Estimates, from a fitted model

# ML-estimated electron affinity EA [electron volts]; ML-estimated thermal conductivity k [W/(m K)]; ML-estimated Debye temperature [K]; ML-estimated formation energy [eV/atom]
Rb$_2$Zr$_3$Se$_3$S$_4$: 3.2 1.6 235 -1.75
SiH6CNCl3: 1.9 1.3 222 -0.66
BaGeNi$_2$Se$_4$: 4.2 1.1 226 -0.83
Ca0.9Ba0.1Te: 2.8 3.2 234 -1.90
Sc$_{0.1}$Kr$_{0.9}$: 1.4 4.1 95.3 -0.73
SnH$_5$CCl$_3$N$_2$: 3.4 1.1 200 -0.49
Sb$_2$W$_3$Se$_9$: 4.2 2.4 186 -0.38
Eu$_2$Zr$_9$PtW$_3$N$_{20}$: 3.7 3.9 434 -1.33